Predictions of a model fitted to DFT for materials that may not exist (not first-principles results):

compound	space group	case	method	remark	(0/−1) CTL above the VBM [eV]
monoclinic AuAsO4	C2/c	Mo dopant on an As site (Mo_As)	ML-hybrid DFT (HSE06)	further charges may be stable	3.4
monoclinic ZrSe3 (zirconium triselenide)	P2_1/m	S dopant on a Se site (S_Se)	ML-DD-RSH-CAM	further charges may be stable	1.1
hexagonal BaAgSb	P6_3/mmc	S dopant on a Sb site (S_Sb)	ML-r2SCAN+rVV10 with HSE06 band edges	further charges may be stable	0.5
monoclinic Sr3Ge2S4	P2_1/c	C dopant on a S site (C_S)	ML-hybrid DFT (HSE06)	further charges may be stable	0.7
tetragonal Sr2ZnN2	I4/mmm	Li dopant on a Zn site (Li_Zn)	ML-hybrid DFT (HSE06)	further charges may be stable	0.3
SrO	Fm-3m	N on O's site	ML-DD-RSH-CAM	further charges may be stable	3.9
Ba2P2Se6	P21/c	Br on Se's site	ML-hybrid DFT (HSE06)	further charges may be stable	1.6
chalcopyrite BeSnP2	-	vacancy on the P sublattice (V_P)	ML-DD-RSH-CAM	further charges may be stable	1.2
monoclinic NaSiBO4	Cc	vacancy on the Si sublattice (V_Si)	ML-hybrid DFT (HSE06)	further charges may be stable	2.9
orthorhombic LaPS	Pnma	F dopant on a S site (F_S)	ML-hybrid DFT (HSE06)	further charges may be stable	1.1
As2S3	P-1	O on As's site	ML-DD-RSH-CAM	further charges may be stable	1.4
orthorhombic BeAl4P4Se	Pmn2_1	Se antisite on the P site (Se_P)	ML-hybrid DFT (HSE06)	further charges may be stable	2.7